Machine-learning estimates, not calculations

Q: What does surrogate r2SCAN+rVV10 give for Pnnm PtGe2(010) on Pnma Nb2C(011)?
A: The work of separation is 2.8 J/m².

Q: What does surrogate r2SCAN+rVV10 give for an orthorhombic antiperovskite Sr₃SiO(100)/orthorhombic Y₃TaO₇(100) stack?
A: The work of separation is 2 J/m².

Q: What does surrogate r2SCAN+rVV10 give for a rhombohedral PdCoO₂(011̄5)/cubic HfN(100) stack?
A: The work of separation is 3.2 J/m².

Q: What does surrogate r2SCAN+rVV10 give for Pm-3m CuAu3(110) on P-4m2 AlInP2(112) [zincblende (110)] (remark: this method failed a lab check: work of separation)?
A: The work of separation is 1.9 J/m².

Q: What does surrogate r2SCAN+rVV10 give for a SiO₂(001) (P4₁2₁2)/orthorhombic GeSe(001) stack?
A: The work of separation is 1 J/m².

Task: estimate the surrogate r2SCAN+rVV10 result for a monoclinic Pd₇Se₂(001)/bcc Mo(110) stack.
Answer: work of separation 3.7 J/m²

Q: What does surrogate r2SCAN+rVV10 give for Pm-3m MgPd(111) on Fm-3m Pt(110)?
A: The work of separation is 4.2 J/m².

Q: What does surrogate r2SCAN+rVV10 give for a hexagonal ZnS(0001)B/trigonal HfS₂(0001) stack?
A: The work of separation is 0.2 J/m².

Q: What does surrogate r2SCAN+rVV10 give for Sn(100)/TiAl-terminated Ti₃AlC(111) (antiperovskite type) (remark: this method has passed no lab check, and failed one on pairs that react)?
A: The work of separation is 2.7 J/m².

Task: estimate the surrogate r2SCAN+rVV10 result for a cubic ScPt₃(111)/tetragonal SrNb₄O₆(001) stack.
Answer: work of separation 1.8 J/m²

Task: estimate the surrogate r2SCAN+rVV10 result for a tetragonal NbP(001)/TiO₂(112) (I4₁/amd) stack (remark: this method failed a lab check: work of separation).
Answer: work of separation 2.1 J/m²

Task: estimate the surrogate r2SCAN+rVV10 result for a fcc Cu(111)/cubic YMg(110) stack.
Answer: work of separation 2.8 J/m²

Q: What does surrogate r2SCAN+rVV10 give for NiAl(110)/Ti-terminated Ti₂SnC(0001) (211 MAX type) (remark: this method has passed no lab check, and failed one on pairs that react)?
A: The work of separation is 4.1 J/m².

Task: estimate the surrogate r2SCAN+rVV10 result for Pm-3m KZnF3(110) on P4/nmm BaZrN2(001).
Answer: work of separation 0.7 J/m²

Q: What does surrogate r2SCAN+rVV10 give for Fm-3m TaN(100) on Fm-3m BaF2(111) (remark: this method failed a lab check: work of separation)?
A: The work of separation is 0.9 J/m².

Task: estimate the surrogate r2SCAN+rVV10 result for a fcc Cu(110)/tetragonal LiOH(001) stack (remark: this method failed a lab check: work of separation).
Answer: work of separation 0.5 J/m²

Task: estimate the surrogate r2SCAN+rVV10 result for Pm-3n Mo3Ge(100) on P-3m1 ZrTe2(0001).
Answer: work of separation 1.7 J/m²

Task: estimate the surrogate r2SCAN+rVV10 result for Ni(111)/Al-terminated Nb₂AlC(0001) (211 MAX type) (remark: this method has passed no lab check, and failed one on pairs that react).
Answer: work of separation 4.5 J/m²

Q: What does surrogate r2SCAN+rVV10 give for a tetragonal Sn(110)/CsCl-type TlCl(110) stack (remark: this method failed a lab check: work of separation)?
A: The work of separation is 0.4 J/m².

Task: estimate the surrogate r2SCAN+rVV10 result for a B₂₇-TiB(210)/orthorhombic SrCaGe(001) stack (remark: this method failed a lab check: work of separation).
Answer: work of separation 1.8 J/m²

Q: What does surrogate r2SCAN+rVV10 give for a cubic RhSi(100)/cubic CoSi₂(111) stack?
A: The work of separation is 2.6 J/m².

Q: What does surrogate r2SCAN+rVV10 give for an orthorhombic NbB(111)/cubic YMg(100) stack?
A: The work of separation is 3.2 J/m².

Q: What does surrogate r2SCAN+rVV10 give for Pbcn W2C(101) on P63/mmc Pm(0001)?
A: The work of separation is 3.7 J/m².

Q: What does surrogate r2SCAN+rVV10 give for a tetragonal CdZnTe₂(112) [zincblende (110)]/tetragonal ZrO₂(100) stack?
A: The work of separation is 0.5 J/m².